Estimated by a model fitted to DFT

A C substitutional on O paired with the O vacancy (C_O–V_O) in cubic scandium sesquioxide (Ia-3) was studied in estimated HSE06 hybrid DFT (remark: shallow levels aren't counted), where its transition level ε(-/0) measured from the VBM equals 4.15 eV. Within ML-predicted HSE06 hybrid DFT, a K substitutional on Hf paired with a Si substitutional on Hf (K_Hf–Si_Hf) in ferroelectric orthorhombic hafnium(IV) oxide (remark: shallow levels aren't counted) is found to have a transition level ε(3-/-) measured from the VBM of 2.04 eV. Within ML-predicted HSE06 hybrid DFT, a Hf substitutional on In paired with a K substitutional on In (Hf_In–K_In) in indium gallium zinc oxide (P2/m) (an ordered alloy) (remark: shallow levels aren't counted) is found to have a transition level ε(-/0) measured from the VBM of 0.75 eV. Within ML-HSE06 hybrid DFT, Na on W's site next to Ta on W's site in 2H-WS2 (P63/mmc) (remark: shallow levels aren't counted) is found to have a transition level ε(2-/-) measured from the VBM of 0.46 eV. A W substitutional on La paired with a Zr substitutional on La (W_La–Zr_La) in rhombohedral perovskite lanthanum aluminium oxide was studied in surrogate HSE06 hybrid DFT (remark: shallow levels aren't counted), where its transition level ε(2+/3+) measured from the VBM equals 2.95 eV. A N substitutional on O paired with Cr at an interstitial site (N_O–Cr_i) in β-gallium sesquioxide (C2/m) was studied in estimated HSE06 hybrid DFT (remark: shallow levels aren't counted), where its transition level ε(+/2+) measured from the VBM equals 1.95 eV. A Fe substitutional on Al paired with a Si substitutional on N (Fe_Al–Si_N) in aluminium nitride was studied in estimated HSE06 hybrid DFT (remark: shallow levels aren't counted), where its transition level ε(+/2+) measured from the VBM equals 1.54 eV. Ag at a substitutional site paired with Au at a substitutional site (Ag_Si–Au_Si) in elemental silicon was studied in surrogate HSE06 hybrid DFT (remark: shallow levels aren't counted), where its transition level ε(-/0) measured from the VBM equals 0.69 eV.